Estimates, from a fitted model

Each compound, then its ML-estimated band gap [eV]
Eu2ZnSi2Se6O = 2.26
Si0.92Ir0.08Se2 = 1.60
Cd0.71Zn0.29Se (F-43m, no. 216) = 1.88
P-1 C9H7MnO4 = 2.93
Cu2.1Hg0.051Zn0.969Ge0.77Si0.2Se4 = 1.39
La3ScS6 = 1.95
O0.06S0.94Zn = 3.35
Ge0.9Si0.1S2 = 3.38
In0.49Ga0.51N = 1.84
LaAsSe2S = 1.38
Li13P4N10Cl2.1Br0.9 = 5.20
CsNa0.75K1.25Sb = 0.92
P2/c FeCuBi2S6 = 0.66
Ba2O5Te = 3.69
RbPrHgSe3 = 2.35
Sr2Li2Al2XeF14 = 8.17
TmScO3 = 5.89
NaRb(AsSe4)2 = 1.92
Zn1.3Ca0.7GeO4 (R-3, no. 148) = 4.61
Fe2LaAs3O12 = 2.49
Rb4Zn(SiO3)2 = 5.34
GeHg2S4 = 2.18
Sr0.4Ca0.6CuSeF = 2.83
RbZnBiS3 (Cmcm, no. 63) = 1.83
Cd0.91Zn0.09O = 2.59
Ba0.95Sr0.05CeO3 = 4.04
Sr4Te7 = 1.22
K2PdSe1.92Ba0.08 = 1.55
Cd0.5Zn0.5O = 2.72
K2AgP0.99As0.01S4 = 2.76
HgGeN2 = 1.65
Ge0.09Pb0.91Se0.9S0.1 = 0.28